Estimates for ideal, clean interfaces

Ti(0001) (P63/mmc) grown on AgScSe2(10-10) (P-3m1)
functional: ML-estimated r2SCAN+rVV10
remark: this method failed a lab check: work of separation
work of separation (WoS): 2.67 J m-2

Re(0001) bonded to K-ended KMgF3(001) (cubic perovskite type)
functional: ML-estimated r2SCAN+rVV10
remark: this method failed a lab check: a work of adhesion's change between two substrates
interfacial cleavage energy: 0.29 J m-2

Ti3InN(100) (Pm-3m) grown on BaSnO3(110) (Pm-3m)
functional: ML-estimated r2SCAN+rVV10
remark: this method failed a lab check: work of separation
work of separation (WoS): 3.42 J m-2

ZrTe(11-20) (P-6m2) grown on Ag(110) (Fm-3m)
functional: ML-estimated r2SCAN+rVV10
work of separation (WoS): 1.33 J m-2

BaAg5(11-21) (P6/mmm) grown on Bi(01-12) (R-3m)
functional: ML-estimated r2SCAN+rVV10
work of separation (WoS): 1.14 J m-2

Na(110) bonded to Y2SiO5(−111) (X2 oxyorthosilicate type)
functional: ML-estimated r2SCAN+rVV10
remark: this method failed a lab check: a work of adhesion's change between two substrates
interfacial cleavage energy: 0.79 J m-2

TiC(100) (Fm-3m) grown on HoRh(111) (Pm-3m)
functional: ML-estimated r2SCAN+rVV10
work of separation (WoS): 2.69 J m-2

Nb3Te(111) (Pm-3n) grown on Cu2SnTe3(101) (Imm2)
functional: ML-estimated r2SCAN+rVV10
work of separation (WoS): 2.75 J m-2

Ga2O3(0001) (R-3c) grown on ThS2(001) (Pnma)
functional: ML-estimated r2SCAN+rVV10
work of separation (WoS): 1.45 J m-2

Pd(001) bonded to TiO2(001) (anatase structure)
functional: ML-estimated r2SCAN+rVV10
remark: this method failed a lab check: a work of adhesion's change between two substrates
interfacial cleavage energy: 1.39 J m-2

W(100) (Im-3m) grown on Zr2InN(0001) (P63/mmc)
functional: ML-estimated r2SCAN+rVV10
work of separation (WoS): 4.61 J m-2

NbPd3(001) (I4/mmm) grown on LaGa2(10-12) (P6/mmm)
functional: ML-estimated r2SCAN+rVV10
work of separation (WoS): 2.83 J m-2